At the ML-r²SCAN+rVV10 level, rhombohedral BaNiF6 (10-10) with a cubic SrHg (100) overlayer (remark: this method failed a lab check) shows a work of separation of 4.48 J/m². According to ML-r²SCAN+rVV10, orthorhombic Cu3Ge (100) with a hexagonal Mg (0001) overlayer, fit 4 (remark: this method failed a lab check) has a work of separation of 1.87 J/m². According to ML-r²SCAN+rVV10, tetragonal La2Pd2O5 (100) with an orthorhombic TiGe2 (111) overlayer (remark: this method failed a lab check) has a work of separation of 1.37 J/m². At the ML-r²SCAN+rVV10 level, Im-3m W(110) on C2/m AlNbO4(20-1) (remark: this method failed a lab check) shows a work of separation of 1.26 J/m². At the ML-r²SCAN+rVV10 level, L12-ordered CuAu3 (111) with a tetragonal Ti5Si4 (001) overlayer (remark: this method failed a lab check) shows a work of separation of 3.11 J/m². According to ML-r²SCAN+rVV10, R-3m NaScO2(0001) on Fm-3m RbH(100) (remark: this method failed a lab check) has a work of separation of 0.72 J/m². At the ML-r²SCAN+rVV10 level, P212121 BaSiO3(001) on I4mm Pb2ZrTiO6(110) [perovskite (100)] (remark: this method failed a lab check) shows a work of separation of 1.42 J/m². According to ML-r²SCAN+rVV10, trigonal BaZnO2 (01-12) with a hexagonal WC (10-10) overlayer (remark: this method failed a lab check) has a work of separation of 1.75 J/m². At the ML-r²SCAN+rVV10 level, cubic CrN (100) with a cubic ScPd3 (110) overlayer (remark: this method failed a lab check) shows a work of separation of 2.38 J/m². At the ML-r²SCAN+rVV10 level, cubic RbF (100) with a tetragonal MnGa (001) overlayer, fit 2 (remark: this method failed a lab check) shows a work of separation of 0.38 J/m². At the ML-r²SCAN+rVV10 level, cubic BaSnO3 (110) with a rhombohedral KNdS2 (10-14) overlayer, fit 4 (remark: this method failed a lab check) shows a work of separation of 0.80 J/m². At the ML-r²SCAN+rVV10 level, cubic K2O (111) with a cubic AlP (111)A overlayer (remark: this method failed a lab check) shows a work of separation of 1.01 J/m². According to ML-r²SCAN+rVV10, orthorhombic InOF (101) with a hexagonal C (0001) overlayer (remark: this method failed a lab check) has a work of separation of 0.34 J/m². At the ML-r²SCAN+rVV10 level, P-4m2 InGaAs2(100) [zincblende (110)] on I-42d CuGaTe2(103) (remark: this method failed a lab check) shows a work of separation of 1.01 J/m². At the ML-r²SCAN+rVV10 level, fcc Cu (100) with a B1 MgO (100) overlayer, fit 3 (remark: this method failed a lab check) shows a work of separation of 0.96 J/m². According to ML-r²SCAN+rVV10, monoclinic Ga2O3 (100) with a hexagonal Ho (10-10) overlayer (remark: this method failed a lab check) has a work of separation of 2.62 J/m². At the ML-r²SCAN+rVV10 level, cubic GeTe (100) with a β-Zr2N2S (0001) overlayer (remark: this method failed a lab check) shows a work of separation of 0.58 J/m². At the ML-r²SCAN+rVV10 level, tetragonal Ba4As2O (101) with a trigonal BaMg2As2 (0001) overlayer, fit 2 (remark: this method failed a lab check) shows a work of separation of 0.92 J/m². At the ML-r²SCAN+rVV10 level, tetragonal WSi2 (001) with a 4H SiC (11-20) overlayer (remark: this method failed a lab check) shows a work of separation of 3.54 J/m². According to ML-r²SCAN+rVV10, Pa-3 CuS2(100) on Fm-3m BaSe(100) (remark: this method failed a lab check) has a work of separation of 0.47 J/m². According to ML-r²SCAN+rVV10, orthorhombic Ca2Si (001) with a MAX-phase Zr2InN (10-10) overlayer (remark: this method failed a lab check) has a work of separation of 1.21 J/m². According to ML-r²SCAN+rVV10, anosovite-type Ta3N5 (001) with a hexagonal BN (0001) overlayer (remark: this method failed a lab check) has a work of separation of 0.52 J/m². According to ML-r²SCAN+rVV10, tetragonal InBi (001) with a tetragonal Pt2Si (112) overlayer (remark: this method failed a lab check) has a work of separation of 1.27 J/m². At the ML-r²SCAN+rVV10 level, orthorhombic SiS2 (010) with a cubic LaMg2 (111) overlayer (remark: this method failed a lab check) shows a work of separation of 1.25 J/m².